Estimated by a model fitted to DFT

1. diamond (C), defect pair of a substitutional vanadium dopant and a substitutional S dopant: surrogate hybrid DFT (HSE06) E<sub>b</sub> (E<sub>F</sub> at the CBM, positive means attraction) 1.81 eV